Machine-learning estimates, not calculations

Within surrogate r2SCAN+rVV10, a Na (110) coating on RuB2 (210) (remark: this method has passed no lab check, and failed one on pairs that react) is found to have a W_sep of 1.76 J m-2.
Within surrogate r2SCAN+rVV10, cubic HfC (100) on top of hexagonal NbAu2 (11-20) is found to have a W_sep of 2.65 J m-2.
Within surrogate r2SCAN+rVV10, P-3m1 Ta2C(10-10) on I4/mmm La2BiO2(101) is found to have a W_sep of 2.35 J m-2.
anti-ThCr2Si2-type Gd2BiO2 (101) on top of orthorhombic InS (100) was studied in surrogate r2SCAN+rVV10 (remark: this method failed a lab check: work of separation), where its W_sep equals 0.9 J m-2.